These calculated values have been blurred a little, so none is exact.

Based on approximate DFT (r2SCAN), the monovacancy formation energy for diffusion of aluminum-site zirconium via aluminum vacancies in fcc aluminium is estimated at 0.75 eV.
Using approximate DFT (r2SCAN), we find that the monovacancy formation energy for diffusion of rhodium-site silicon via rhodium vacancies in fcc metallic rhodium is 2.10 eV.
System: diffusion of niobium-site gallium via niobium vacancies in bcc niobium metal; functional: approximate DFT (r2SCAN); monovacancy formation energy: about 2.97 eV.
Within approximate DFT (r2SCAN), the monovacancy formation energy for diffusion of nickel-site zinc via nickel vacancies in fcc nickel comes to 1.76 eV.
Approximate DFT (r2SCAN) predicts the monovacancy formation energy for Ag migration by the vacancy mechanism in Nb (Im-3m, bcc, on Nb's site, paired with a vacancy of Nb) to be about 2.9 eV.
The value we adopt for the approximate DFT (r2SCAN) monovacancy formation energy of Sn migration by the vacancy mechanism in Ni (Fm-3m, fcc, on Ni's site, paired with a vacancy of Ni) is about 1.87 eV.
Approximate DFT (r2SCAN) | diffusion of niobium-site germanium via niobium vacancies in bcc niobium metal | monovacancy formation energy | 2.73 eV
With exchange and correlation described by approximate DFT (r2SCAN), the monovacancy formation energy for Ag migration by the vacancy mechanism in Ni (Fm-3m, fcc, on Ni's site, paired with a vacancy of Ni) is about 1.4 eV.
As for diffusion of titanium-site zinc via titanium vacancies in hcp titanium, the monovacancy formation energy with approximate DFT (r2SCAN) comes out at about 2.54 eV.
System: diffusion of ruthenium-site gallium via ruthenium vacancies in hcp ruthenium metal; functional: approximate DFT (r2SCAN); monovacancy formation energy: about 2.54 eV.
Checked the approximate DFT (r2SCAN) monovacancy formation energy for Re migration by the vacancy mechanism in Ag (Fm-3m, fcc, on Ag's site, paired with a vacancy of Ag) (remark: The lowest form has the vacancy as far from the guest as the definition allows, so they may repel, and be kept together only by the definition) and got about 0.75 eV.
Here the monovacancy formation energy for diffusion of gold-site niobium via gold vacancies in fcc gold is given by approximate DFT (r2SCAN) as 0.3 eV.
Method: approximate DFT (r2SCAN); property: monovacancy formation energy; structure: diffusion of tungsten-site silicon via tungsten vacancies in bcc wolfram; value: about 3.40 eV.
